Estimates for ideal, clean interfaces

With surrogate r2SCAN+rVV10, we obtain for Cu(111)/C-terminated Ti3AlC(111) (remark: this method has passed no lab check, and failed one on pairs that react) a reversible work per unit area to separate the interface into two free surfaces of 3.35 J/m2.
Calculations on Cmcm TaB(010) on P-6m2 NbN(10-10) with surrogate r2SCAN+rVV10 yield a work per unit area to separate the interface into two free surfaces of 4.14 J/m2.
With surrogate r2SCAN+rVV10, we obtain for trigonal CaMg2Sb2(0001) with a monoclinic LaNbO4(22-1) overlayer a work per unit area to separate the interface into two free surfaces of 1.04 J/m2.
With surrogate r2SCAN+rVV10, we obtain for D022 NbGa3(112) with an α-Ti3AlC2(0001) overlayer a work per unit area to separate the interface into two free surfaces of 3.89 J/m2.
With surrogate r2SCAN+rVV10, we obtain for Tl(0001)/ZrSiO4(100) (remark: this method failed a lab check: a work of adhesion's change between two substrates) a reversible work per unit area to separate the interface into two free surfaces of 0.49 J/m2.
Calculations on fcc Cu(111) with an orthorhombic NiSi(001) overlayer with surrogate r2SCAN+rVV10 yield a work per unit area to separate the interface into two free surfaces of 3.1 J/m2.
With surrogate r2SCAN+rVV10, we obtain for monoclinic NbTe2(10-1) with a hexagonal BaAg5(11-21) overlayer a work per unit area to separate the interface into two free surfaces of 0.97 J/m2.
With surrogate r2SCAN+rVV10, we obtain for Na(110)/CoSi(001) (remark: this method has passed no lab check, and failed one on pairs that react) a reversible work per unit area to separate the interface into two free surfaces of 1.4 J/m2.
Calculations on hexagonal TaB2(10-11) with a tetragonal Mn2Au(110) overlayer with surrogate r2SCAN+rVV10 yield a work per unit area to separate the interface into two free surfaces of 2.91 J/m2.
Calculations on cubic LiBr(110) with a monoclinic SrBi2O4(100) overlayer with surrogate r2SCAN+rVV10 yield a work per unit area to separate the interface into two free surfaces of 0.31 J/m2.
With surrogate r2SCAN+rVV10, we obtain for rhombohedral Bi2Te3(0001) with a fcc Au(100) overlayer (remark: this method failed a lab check: work of separation) a work per unit area to separate the interface into two free surfaces of 0.87 J/m2.
Calculations on Fm-3m PtIn2(111) on Fm-3m NaCl(100) with surrogate r2SCAN+rVV10 (remark: this method failed a lab check: work of separation) yield a work per unit area to separate the interface into two free surfaces of 0.36 J/m2.
With surrogate r2SCAN+rVV10, we obtain for orthorhombic Sr2Nb2O7(010) with an α-Pt2Si(100) overlayer (remark: this method failed a lab check: work of separation) a work per unit area to separate the interface into two free surfaces of 0.97 J/m2.
With surrogate r2SCAN+rVV10, we obtain for cubic RuGe(110) with a L12 VIr3(110) overlayer (remark: this method failed a lab check: work of separation) a work per unit area to separate the interface into two free surfaces of 4.37 J/m2.
With surrogate r2SCAN+rVV10, we obtain for tetragonal SnO2(101) with a L10 NbIr(101) overlayer (remark: this method failed a lab check: work of separation) a work per unit area to separate the interface into two free surfaces of 3.41 J/m2.
With surrogate r2SCAN+rVV10, we obtain for orthorhombic ThS2(001) with a hexagonal Y5Ge3(0001) overlayer (remark: this method failed a lab check: work of separation) a work per unit area to separate the interface into two free surfaces of 1.98 J/m2.